Properties predicted by machine learning for materials that may not exist.

[ML-DFT-r2SCAN] clinopyroxene Ge2NaO6Sc, (110)-oriented surface: IP = 7.33 eV
[ML-r²SCAN+rVV10] zircon-type NdO4P, (100)-oriented surface (remark: 4f levels left out): IP = 7.36 eV
[ML-r²SCAN+rVV10] Mg2SiTe4 (I-42m), (102) surface: IP = 5.66 eV
[ML-DFT-r2SCAN] tetragonal MgO4Ti2 (I41/a), (110)-oriented surface: IP = 3.04 eV